Neural-network predictions for real and hypothetical materials:

With ML-r2SCAN+rVV10, we obtain for orthorhombic Ba$_4$Mn$_2$InGeS$_{10}$ (Pnnm, no. 58) a volume of 25.4 Å³/atom.